Estimates, from a fitted model

ML-estimated coefficient of thermal conductivity [W m⁻¹ K⁻¹]
AgAs2: 4.0
Ca3GaAs3: 1.8
BaBiFS3Sn: 0.65
Zr0.46Ti0.54CoSb: 12
Cu3NbS3.96Se0.04: 3.9
Sc0.07Al0.93N: 16
Zr0.86Ti0.14CoSb: 11
Bi6O16Ru2Zn3: 1.5
NiO6Ta3: 3.7
Ca6GaSb5: 1.2
As7S12: 2.1
Cd0.92Be0.08Te: 2.1
K7Na2Cl9: 3.2
GaSb0.78As0.22: 10
AlS: 12
Ge3Br0.0742N3.6358O0.22: 17
AsPS4 (P-1, No. 2): 2.3
CrRh3Tb (Pnma, No. 62): 12
MoSiTe3 (R-3, No. 148): 1.7
GeTe5: 3.4
ZrCoP: 10
Mg2ZrSi2: 19
Cd2Sn: 38
Mn2O5Si: 4.2
AlTe2Tl: 0.61
AgCsSe: 0.59
AsCd2K13S2Te8: 0.60
Rb0.0375Tl0.7125InAg0.2Te2: 0.36
Ba5Ga2Sb6: 0.9
LiY0.49Lu0.51F4: 4.2
Ag3I7Rb4: 0.33
GaO3Tm: 7.3